Estimated by a model fitted to DFT

Within ML-predicted r²SCAN+rVV10, a VIr3(100)/Cu3Al(021) junction is found to have an ideal work of separation of 4.4 J/m².
an YGe(001)/PrMg(110) junction was studied in ML-predicted r²SCAN+rVV10, where its ideal work of separation equals 1.6 J/m².
Within ML-predicted r²SCAN+rVV10, Pm-3m YPt3(110) on Fm-3m Rb2Se(110) (remark: this method failed a lab check: work of separation) is found to have an ideal work of separation of 1.52 J/m².
a NdTe(100)/Ta4N5(100) junction was studied in ML-predicted r²SCAN+rVV10, where its ideal work of separation equals 1.85 J/m².
Within ML-predicted r²SCAN+rVV10, a MgAg(110)/TiN(100) junction is found to have an ideal work of separation of 1.16 J/m².
N-ended ε-TaN-type TaN(11−21) with a Ga(010) overlayer was studied in ML-predicted r²SCAN+rVV10 (remark: this method has passed no lab check, and failed one on pairs that react), where its ideal work of separation equals 2 J/m².
Within ML-predicted r²SCAN+rVV10, a FePd(101)/SrPd2(111) junction is found to have an ideal work of separation of 2.31 J/m².
Within ML-predicted r²SCAN+rVV10, a FeCo(110)/TaSe3(001) junction is found to have an ideal work of separation of 2.04 J/m².
Within ML-predicted r²SCAN+rVV10, a TiAlN2(001) [rock salt (100)]/Zn2SnO4(010) [spinel (110)] junction (remark: this method failed a lab check: work of separation) is found to have an ideal work of separation of 3.81 J/m².
a WB(001)/Ta(100) junction was studied in ML-predicted r²SCAN+rVV10, where its ideal work of separation equals 5.02 J/m².
a Pd4S(110)/LiF(100) junction was studied in ML-predicted r²SCAN+rVV10 (remark: this method failed a lab check: work of separation), where its ideal work of separation equals 0.57 J/m².
a Li(110)/hexagonal MoTe2(0001) junction was studied in ML-predicted r²SCAN+rVV10 (remark: this method failed a lab check: work of separation), where its ideal work of separation equals 0.85 J/m².
Within ML-predicted r²SCAN+rVV10, a CaAg(010)/ScSe(100) junction is found to have an ideal work of separation of 0.88 J/m².
Within ML-predicted r²SCAN+rVV10, a MoC(10-10)/Zr3O(0001) junction is found to have an ideal work of separation of 5.7 J/m².
a V2AlC(0001)/PdGe(011) junction was studied in ML-predicted r²SCAN+rVV10, where its ideal work of separation equals 3.39 J/m².
Within ML-predicted r²SCAN+rVV10, P4/mmm MnPd(110) on Pm-3m HfIr3(111) is found to have an ideal work of separation of 4.13 J/m².